Learned estimates of DFT results for real and hypothetical materials (not calculations):

crystal	theory	remark	electron barrier [eV]
C2/m CuAl(11-2) on R-3m CdCN2(11-20)	ML-r2SCAN+rVV10 with HSE06 band edges	this method failed a lab check	1.48